Estimated by a model fitted to DFT

According to ML-estimated HSE06, a carbon atom occupying an arsenic site next to a nitrogen atom at an interstitial site in zinc-blende GaAs (remark: shallow levels aren't counted) has a ε(0/-1) referenced to the valence band edge of 0.86 eV.

According to surrogate HSE06, a complex of H at an interstitial site and I substituting for O at nearest-neighbour separation in β-Ga2O3 (remark: shallow levels aren't counted) has a +3/+2 ionization level above the VBM of 0.33 eV.

According to ML-predicted HSE06, the F_i defect adjacent to the Zr-on-Sn substitution in cassiterite (SnO2) (remark: shallow levels aren't counted) has a location of ε(+1/0) above the valence band edge of 0.4 eV.

At the estimated HSE06 level, the Re_Ti-V_O complex in anatase TiO2 (space group I41/amd) (remark: shallow levels aren't counted) shows a transition level above valence band (+4/+3) of 2.77 eV.

According to ML-HSE06, one P atom in place of a host Si atom directly beside the Cu_i defect in alpha-quartz SiO2 (space group P3221) (remark: shallow levels aren't counted) has a 0/-2 charge-state transition energy above the VBM of 7.15 eV.

According to ML-predicted HSE06, Ba occupying one Zr site in the first coordination shell of La on the Zr sublattice in HfZrO4 (space group Pc) (an ordered alloy) (remark: shallow levels aren't counted) has a transition level for 0/-1 relative to the VBM of 0.86 eV.

According to surrogate HSE06, the first-neighbour pair formed by one La atom in place of a host Si atom and Ga on the Hf sublattice in hafnon, HfSiO4 (remark: shallow levels aren't counted) has a E(0/-1) − E_VBM of 1.51 eV.

According to ML-predicted HSE06, a nearest-neighbor pair of a Na_i interstitial and substitutional S on the Si sublattice in Si-I (remark: shallow levels aren't counted) has a ε(+2/+1) referenced to the valence band edge of 0.09 eV.

According to ML-predicted HSE06, a complex of N on the O sublattice and substitutional Ga on the Si site at nearest-neighbour separation in sinoite (Si2N2O) (remark: shallow levels aren't counted) has a thermodynamic +1/0 level above the valence band of 0.64 eV.

According to surrogate HSE06, C on Zr's site next to interstitial Fe in monoclinic ZrO2 (space group P21/c) (remark: shallow levels aren't counted) has a thermodynamic charge transition level (-3/-4) from the valence band of 4.83 eV.

According to estimated HSE06, Si on B's site next to Ti on B's site in BN (space group F-43m) (remark: shallow levels aren't counted) has an energy of the +2/+1 transition above the valence band top of 2.91 eV.

At the surrogate HSE06 level, the first-neighbour pair formed by the V_Si defect and the Bi_C substitutional defect in 4H-SiC (remark: shallow levels aren't counted) shows a transition level above valence band (0/-1) of 1.76 eV.

At the ML-predicted HSE06 level, interstitial Na and interstitial Co on neighbouring sites in quartz-type GeO2 (remark: shallow levels aren't counted) shows a ε(+2/0) − E_V of 3.91 eV.

At the ML-HSE06 level, the nearest-neighbour pair of Cr at an interstitial site and the F interstitial in zinc-blende GaSb (remark: shallow levels aren't counted) shows a ε(+1/0) referenced to the valence band edge of 0.23 eV.

At the ML-estimated HSE06 level, a vacancy of O next to interstitial vanadium (V, which isn't a vacancy) in cubic Sc2O3 (space group Ia-3) (remark: shallow levels aren't counted) shows a (+3/+2) CTL above the VBM of 3.04 eV.

According to ML-predicted HSE06, the Mg_Ga-C_i pair in wurtzite GaN (space group P63mc) (remark: shallow levels aren't counted) has an energy of the 0/-1 transition above the valence band top of 2.41 eV.